Machine-learning estimates, not calculations

At the surrogate HSE06 level, substitutional Li on the Hf site and a single La atom replacing Hf on neighbouring sites in monoclinic HfO2 [P21/c] (remark: shallow levels aren't counted) shows a transition level above valence band (-1/-2) of 1.42 eV. At the surrogate HSE06 level, an In_Zr substitution paired with a H_i interstitial in monoclinic ZrO2 (remark: shallow levels aren't counted) shows a +1/0 thermodynamic level (from VBM) of 0.38 eV. At the surrogate HSE06 level, a chromium interstitial next to an extra, interstitial hydrogen atom in 4H-SiC (remark: shallow levels aren't counted) shows a transition level for +2/+1 relative to the VBM of 0.55 eV.